Approximate values from a learned model for known or invented materials (not simulated directly)

[ML-r2SCAN] monoclinic ScCo2B2 [C2/c]: enthalpy of formation = -0.46 eV per atom